A fitted model's guesses for possibly hypothetical materials

* ScZrAu6 (P3): ML-DFT-r2SCAN transverse wave speed cT 1.65 km s⁻¹
* LiMgPaSe4 (P-1): ML-DFT-r2SCAN valence band DOS mass 2.54 mₑ
* Mn6ZnSi (P4/mmm): ML-DFT-r2SCAN ε2 at 1.25 eV excluding the intraband (Drude) term 29.7
* BaCrF5 (P212121): ML-r2SCANh maximum local moment m_max 2.43 Bohr magnetons